melt-quenched amorphous Co-Hf-Zr (17 at.% Hf and 6 at.% Zr, balance Co) by ML-r2SCAN (remark: a learned potential made the glass; the modulus is about 15% above a fully relaxed glass's) -> modulus of elasticity in tension 139 GPa
glassy Y-doped Al<sub>2</sub>O<sub>3</sub> (16 cation % Y) by ML-r2SCAN+rVV10 (remark: a learned potential made the glass) -> modulus of elasticity in tension 143 GPa
glassy Te-As-Se (20 at.% As and 17 at.% Se, balance Te) by ML-r2SCAN+rVV10 (remark: a learned potential made the glass) -> modulus of elasticity in tension 18.2 GPa
glassy Ge-Te-Se (15 at.% Te and 14 at.% Se, balance Ge) by ML-r2SCAN+rVV10 (remark: a learned potential made the glass) -> modulus of elasticity in tension 49.8 GPa
glassy strontium silicon oxide (Sr<sub>0.83</sub>Si<sub>0.17</sub>O<sub>1.17</sub>) by ML-r2SCAN+rVV10 (remark: a learned potential made the glass) -> modulus of elasticity in tension 56 GPa
glassy boron germanium phosphorus oxide (Ge/(B+Ge+P) = 0.23, P/(B+Ge+P) = 0.09) by ML-r2SCAN+rVV10 (remark: a learned potential made the glass) -> modulus of elasticity in tension 34.3 GPa
glassy zinc gallium silicon oxide (Ga/(Zn+Ga+Si) = 0.34, Si/(Zn+Ga+Si) = 0.13) by ML-r2SCAN+rVV10 (remark: a learned potential made the glass) -> modulus of elasticity in tension 91 GPa
melt-quenched amorphous W-Ta-Mg (29 at.% Ta and 20 at.% Mg, balance W) by ML-r2SCAN (remark: a learned potential made the glass; the modulus is about 15% above a fully relaxed glass's) -> modulus of elasticity in tension 138 GPa
glassy Sb-Ge (12 at.% Ge, balance Sb) by ML-r2SCAN+rVV10 (remark: a learned potential made the glass) -> modulus of elasticity in tension 32.8 GPa
glassy Si-Pd (5 at.% Pd, balance Si, density 2.313 g/cm³) by ML-r2SCAN+rVV10 (remark: a learned potential made the glass) -> modulus of elasticity in tension 114 GPa
melt-quenched amorphous Ni-Cu-Hf-Ti (23 at.% Cu, 21 at.% Hf and 16 at.% Ti, balance Ni) by ML-r2SCAN (remark: a learned potential made the glass; the modulus is about 15% above a fully relaxed glass's) -> modulus of elasticity in tension 105 GPa
melt-quenched amorphous Fe-Ni-P (10 at.% Ni and 7 at.% P, balance Fe) by ML-r2SCAN (remark: a learned potential made the glass; the modulus is about 15% above a fully relaxed glass's) -> modulus of elasticity in tension 144 GPa
amorphous P49Te51 by ML-r2SCAN+rVV10 (remark: a learned potential made the glass) -> modulus of elasticity in tension 20.0 GPa
melt-quenched amorphous Ni-Zr-Fe (14 at.% Zr and 13 at.% Fe, balance Ni) by ML-r2SCAN (remark: a learned potential made the glass; the modulus is about 15% above a fully relaxed glass's) -> modulus of elasticity in tension 124 GPa
amorphous Co77Ta20Al3 by ML-r2SCAN (remark: a learned potential made the glass; the modulus is about 15% above a fully relaxed glass's) -> modulus of elasticity in tension 168 GPa
glassy SiAlYON (25.6 at.% Si, 11.8 at.% Al, 2 at.% Y, 38.2 at.% O and 22.4 at.% N) by ML-r2SCAN+rVV10 (remark: a learned potential made the glass) -> modulus of elasticity in tension 149 GPa